Rough figures, taken from calculations and perturbed at random

approximate HSE06 gives a defect pair of a substitutional zirconium impurity at the silicon site and a substitutional carbon impurity at the oxygen site in low quartz (SiO2) an association energy (energy cost of separating the pair) for C_O^0 + Zr_Si^0 → (C_O–Zr_Si)^0 of -0.66 eV.
approximate HSE06 predicts that a defect pair of the oxygen vacancy and the oxygen vacancy in m-HfO2 has an association energy (energy cost of separating the pair) for V_O^-1 + V_O^-1 → (V_O–V_O)^-2 of 0.57 eV.
approximate HSE06 predicts that Sc on Si's site next to a vacancy of Si in 4H-SiC (space group P63mc) (remark: Sc_Si–v_Si(-4) may not be converged; Sc_Si–v_Si can rearrange into a lower defect; v_Si can rearrange into a lower defect) has an association energy (energy cost of separating the pair) for Sc_Si^-1 + V_Si^-3 → (Sc_Si–V_Si)^-4 of -1.01 eV.
approximate HSE06 gives a defect pair of the nitrogen self-interstitial and a substitutional aluminum impurity at the gallium site in wurtzite GaN (space group P63mc, hexagonal) an association energy (energy cost of separating the pair) for Al_Ga^0 + N_i^-1 → (Al_Ga–N_i)^-1 of 0.52 eV.
approximate HSE06 predicts that Li on Al's site next to a vacancy of N in wurtzite AlN (space group P63mc) has an association energy (energy cost of separating the pair) for Li_Al^-1 + V_N^+1 → (Li_Al–V_N)^0 of 2.85 eV.
approximate HSE06 predicts that a defect pair of the hydrogen interstitial and nitrogen at a substitutional site in diamond cubic Si has an association energy (energy cost of separating the pair) for N_Si^-1 + H_i^+1 → (N_Si–H_i)^0 of 2.79 eV.
approximate HSE06 predicts that F on O's site next to Hf on Al's site in alpha-Al2O3 (space group R-3c) has an association energy (energy cost of separating the pair) for neutral pair from neutral constituents of 1.49 eV.
approximate HSE06 gives a defect pair of a substitutional lanthanum impurity at the zirconium site and a substitutional hafnium impurity at the zirconium site in monoclinic ZrO2 an association energy (energy cost of separating the pair) for Hf_Zr^0 + La_Zr^-1 → (Hf_Zr–La_Zr)^-1 of 0.18 eV.
approximate HSE06 gives a defect pair of the hydrogen interstitial and the hydrogen interstitial in HfZrO4 (space group Pc, monoclinic) (ordered alloy) an association energy (energy cost of separating the pair) for neutral pair from neutral constituents of 2.86 eV.
approximate HSE06 predicts that a defect pair of a substitutional hafnium impurity at the lanthanum site and a substitutional germanium impurity at the lanthanum site in A-type La2O3 (remark: the host may rearrange around Ge_La–Hf_La(-2)) has an association energy (energy cost of separating the pair) for Ge_La^-3 + Hf_La^+1 → (Ge_La–Hf_La)^-2 of 0.41 eV.